Q: What does ML-r2SCAN+rVV10 give for the monolayer MoTe2/Pt (110) interface?
A: The unrelaxed W_sep is 1.77 J/m^2.

Q: What does ML-DFT-r2SCAN give for NiSnO3 (space group I4/m)?
A: The enthalpy of formation is -1.51 eV atom⁻¹.

Task: estimate the ML-HSE06 + SOC result for GaAs0.875Sb0.125/Ge on Ge(110) (remark: this method failed a lab check).
Answer: barrier height for electrons going from GaAs0.875Sb0.125 to Ge 0.00 eV

Task: estimate the ML-DFT-HSE06 result for Mn2 O9 Sc1 Sr3 (space group P63/mmc).
Answer: estimated electronic band gap 0.00 eV